Approximate values from a learned model for materials that may not exist (not simulated directly):

Crystal, Space group, Theory, B0 [GPa]
orthorhombic Ca₆HfSi₂Se₁₂, Pna2₁, ML-r2SCAN+rVV10, 44